formula  symmetry  case  theory  remark  E(0/+) - E_VBM [eV]
BN  F-43m  Mo on N's site  ML-r2SCAN with HSE06 band edges  further charges may be stable  2.78
Ga2O3 (gallium(III) oxide)  No. 12  point defect Sn_Ga  ML-PBE0  further charges may be stable  4.72
B1 Ba3 O3 P1  No. 194  point defect P_B  ML-r2SCAN with HSE06 band edges  further charges may be stable  0.07
silver cadmium oxide Ag2CdO4  No. 88  point defect N_O  ML-r2SCAN with HSE06 band edges  further charges may be stable  0.88
lanthanum yttrium sulfide LaY7S12  No. 15  point defect V_S  ML-r2SCAN with HSE06 band edges  further charges may be stable  2.62
neodymium beryllium chromium sulfide Nd3BeCrS7  No. 173  point defect Cr_S  ML-r2SCAN+rVV10 with HSE06 band edges  further charges may be stable; 4f levels left out  1.34
GeS2 (germanium(IV) sulfide)  No. 122  point defect As_Ge  ML-DD-RSH-CAM  further charges may be stable  2.34
Cu1 H4 N1 Se4 W1  No. 1  point defect V_N  ML-HSE06 hybrid DFT  further charges may be stable  0.45
Ac2 B2 O7 Sn1  No. 148  point defect V_O  ML-DD-RSH-CAM  further charges may be stable  2.98
Ga2 Na2 S1 Te3  No. 5  point defect I_Te  ML-r2SCAN with HSE06 band edges  further charges may be stable  1.85
α-lithium orthoborate  -  point defect Sr_Li  ML-r2SCAN with HSE06 band edges  further charges may be stable  6.10
zinc tin oxide ZnSn2O5  No. 63  point defect H_i  ML-HSE06 hybrid DFT  further charges may be stable  2.76
Tl2GaAlTe4  I-42m  Tl on Al's site  ML-HSE06 hybrid DFT  further charges may be stable  0.08
RbBS3  P21/c  P on S's site  ML-HSE06 hybrid DFT  further charges may be stable  0.93
Ga3 Ge3 Hg1 P5 Sr6  No. 11  point defect F_P  ML-HSE06 hybrid DFT  further charges may be stable  0.30
Cd5 Se4 Te1  No. 160  point defect Te_Cd  ML-DD-RSH-CAM  further charges may be stable  0.48
TlCl (thallium(I) chloride)  No. 141  point defect V_Cl  ML-DD-RSH-CAM  further charges may be stable  2.96
lanthanum magnesium sulfide La2MgS4  No. 122  point defect Ce_Mg  ML-r2SCAN+rVV10 with HSE06 band edges  further charges may be stable  2.75
Sc4GeO8  C2/m  interstitial O  ML-r2SCAN with HSE06 band edges  further charges may be stable  1.17
Bi2 O21 Se6  No. 2  point defect C_O  ML-r2SCAN+rVV10 with HSE06 band edges  further charges may be stable  2.73
calcium gallium sulfide CaGa4S7  No. 31  point defect Sb_S  ML-HSE06 hybrid DFT  further charges may be stable  1.32
Al2O3 (aluminum oxide)  No. 167  point defect Mn_Al  ML-PBE0  further charges may be stable  2.71
silver magnesium gallium selenide AgMgGaSe3  No. 8  point defect Cu_Mg  ML-r2SCAN+rVV10 with HSE06 band edges  further charges may be stable  0.02
Mg3ZnO4  Pmn21  Zn vacancy  ML-r2SCAN with HSE06 band edges  further charges may be stable  0.81
BaSi2O5  Pnma  P on Si's site  ML-r2SCAN with HSE06 band edges  further charges may be stable  4.99
Mg2ZnSeS2  F-43m  Se vacancy  ML-HSE06 hybrid DFT  further charges may be stable  1.96
barium indium oxide BaIn2O4  No. 14  point defect La_Ba  ML-HSE06 hybrid DFT  further charges may be stable  2.70
Nd1 P1 S1  No. 62  point defect Cl_S  ML-HSE06 hybrid DFT  further charges may be stable; 4f levels left out  0.72
LiAuF4  C2/c  O on F's site  ML-HSE06 hybrid DFT  further charges may be stable  0.68
BaLa2ZnS5  I4/mcm  Zr on La's site  ML-r2SCAN with HSE06 band edges  further charges may be stable  1.83